Estimated by a model fitted to DFT

ML-estimated r2SCAN+rVV10 run on Fm-3m ZrB12(100) on I4/mcm Cr5B3(001) finished: work of separation = 6.19 J/m2
ML-estimated r2SCAN+rVV10 run on hexagonal BeO(11-20)/cubic NbRuSb(110) finished: work of separation = 0.71 J/m2
ML-estimated r2SCAN+rVV10 run on Pm-3m LaPb3(110) on P42/mnm TaO2(100) finished: work of separation = 0.99 J/m2
ML-estimated r2SCAN+rVV10 run on orthorhombic Sr2Si(100)/SiO2(001) (I-42d) finished: work of separation = 3.12 J/m2